ML-hybrid DFT (HSE06) predicts that AgPtRhO4 (Imma) has a predicted band gap of 2.20 eV.
ML-hybrid DFT (HSE06) predicts that KInGa$_{2}$I$_{4}$ (P2/m) has a predicted band gap of 1.94 eV.
ML-hybrid DFT (HSE06) gives Ag$_{2}$SnSiS$_{4}$ (Pmn2$_{1}$) a predicted band gap of 2.36 eV.
ML-DD-RSH-CAM with spin-orbit coupling gives MgAlPO (Pca2$_{1}$) a predicted band gap of 3.69 eV.
ML-GW (G0W0@r2SCAN) gives Mg$_{3}$SeO$_{2}$ (Cc) a predicted band gap of 4.66 eV.
ML-hybrid DFT (HSE06) predicts that C$_{12}$H$_{22}$Cl$_{2}$CoGe$_{2}$O$_{12}$ (P-1) has a predicted band gap of 4.31 eV.
ML-hybrid DFT (HSE06) predicts that SrScHO$_{2}$ (P3$_{2}$21) has a predicted band gap of 5.22 eV.
ML-hybrid DFT (HSE06) predicts that Sc2AlVO6 (R3) has a predicted band gap of 3.12 eV.